Machine-learning estimates, not calculations

At the ML-estimated r2SCAN+rVV10 level, RhTe(10$\bar{1}$1) on a Si(111) substrate (remark: this method failed a lab check: work of separation) shows a work of separation of 3 J/m². According to ML-estimated r2SCAN+rVV10, the Nb$_2$O$_5$(100) (B-type pentoxide type)/Ca(111) interface (remark: this method failed a lab check: a work of adhesion's change between two substrates) has a work of separation of 2.3 J/m². According to ML-estimated r2SCAN+rVV10, Pm-3m HoMg(100) on Fd-3m La2Zr2O7(110) (remark: this method failed a lab check: work of separation) has a work of separation of 1.3 J/m². According to ML-estimated r2SCAN+rVV10, PtCoO$_2$(01$\bar{1}$2) on a Be(0001) substrate has a work of separation of 2.8 J/m². At the ML-estimated r2SCAN+rVV10 level, HfB$_2$(11$\bar{2}$0) on a bcc W(110) substrate shows a work of separation of 5 J/m². At the ML-estimated r2SCAN+rVV10 level, YTaO$_4$(001) on a ThO$_2$(110) substrate shows a work of separation of 1.2 J/m². At the ML-estimated r2SCAN+rVV10 level, Au(100) on a LaMg$_2$(100) substrate shows a work of separation of 3.1 J/m². According to ML-estimated r2SCAN+rVV10, PbSe(111) on a PbF$_2$(111) substrate has a work of separation of 0.3 J/m². At the ML-estimated r2SCAN+rVV10 level, GaS(0001) on a K$_2$S(111) substrate shows a work of separation of 0.2 J/m². According to ML-estimated r2SCAN+rVV10, P-3m1 MgAl2C2(0001) on I-42d MgGeP2(100) has a work of separation of 1.3 J/m². According to ML-estimated r2SCAN+rVV10, Sc$_3$InN(111) on a ZnO(10$\bar{1}$0) substrate (remark: this method failed a lab check: work of separation) has a work of separation of 2.8 J/m². At the ML-estimated r2SCAN+rVV10 level, Fd-3m ZnGa2O4(100) on Fd-3m C(100) shows a work of separation of 3.8 J/m². At the ML-estimated r2SCAN+rVV10 level, LaNi$_2$(110) on a Mo$_3$Ga(100) substrate shows a work of separation of 3.6 J/m². According to ML-estimated r2SCAN+rVV10, P-6m2 MoP(10-10) on C2/m Y2Si2O7(110) (remark: this method failed a lab check: work of separation) has a work of separation of 0.7 J/m². According to ML-estimated r2SCAN+rVV10, SrCaSi(001) on a BaCl$_2$(001) substrate has a work of separation of 1 J/m². According to ML-estimated r2SCAN+rVV10, Cu$_3$TaSe$_4$(100) on a Sb$_2$S$_3$(101) substrate has a work of separation of 0.5 J/m². At the ML-estimated r2SCAN+rVV10 level, TmIn$_3$(110) on a Ru$_2$B$_3$(10$\bar{1}$1) substrate shows a work of separation of 2.9 J/m². According to ML-estimated r2SCAN+rVV10, HfB$_{12}$(110) on a Sc$_2$S$_3$(001) substrate (remark: this method failed a lab check: work of separation) has a work of separation of 1.8 J/m². According to ML-estimated r2SCAN+rVV10, HoS(100) on a ZrSi$_2$(001) substrate has a work of separation of 1.5 J/m². According to ML-estimated r2SCAN+rVV10, Ir(111) on N-ended Ta2N(−12−11) (ε-Fe2N structure) (remark: this method has passed no lab check, and failed one on pairs that react) has a work of separation of 4.4 J/m². According to ML-estimated r2SCAN+rVV10, Sr$_2$Sn(100) on a SrCaSi(001) substrate has a work of separation of 0.8 J/m². According to ML-estimated r2SCAN+rVV10, CaCd$_2$Sb$_2$(0001) on a CaMg$_2$Bi$_2$(0001) substrate has a work of separation of 1.2 J/m². At the ML-estimated r2SCAN+rVV10 level, Fm-3m NdSb(100) on Fm-3m RbH(100) (remark: this method failed a lab check: work of separation) shows a work of separation of 0.5 J/m². At the ML-estimated r2SCAN+rVV10 level, NbAs(001) on a LiCl(100) substrate (remark: this method failed a lab check: work of separation) shows a work of separation of 1 J/m². At the ML-estimated r2SCAN+rVV10 level, AuZn(110) on an YNi$_2$(111) substrate shows a work of separation of 3.2 J/m². At the ML-estimated r2SCAN+rVV10 level, Na(110) on TiSi2(001) (C49 structure) (remark: this method has passed no lab check, and failed one on pairs that react) shows a work of separation of 1 J/m². According to ML-estimated r2SCAN+rVV10, Hf(0001) on NiSi2(111) (fluorite structure) (remark: this method has passed no lab check, and failed one on pairs that react) has a work of separation of 3.7 J/m². According to ML-estimated r2SCAN+rVV10, RuO$_2$(100) on a PbCl$_2$(001) substrate (remark: this method failed a lab check: work of separation) has a work of separation of 0.5 J/m². At the ML-estimated r2SCAN+rVV10 level, PtTe(0001) on a Hf$_2$S(0001) substrate shows a work of separation of 2.3 J/m². At the ML-estimated r2SCAN+rVV10 level, HfW$_2$(100) on a Bi$_3$Se$_4$(0001) substrate shows a work of separation of 3.4 J/m². At the ML-estimated r2SCAN+rVV10 level, TiW(100) [bcc (100)] on a Bi$_4$O$_7$(010) substrate (remark: this method failed a lab check: work of separation) shows a work of separation of 3.2 J/m². According to ML-estimated r2SCAN+rVV10, V$_2$GaC(0001) on a SnSe(100) [Pnma] substrate (remark: this method failed a lab check: work of separation) has a work of separation of 2.6 J/m².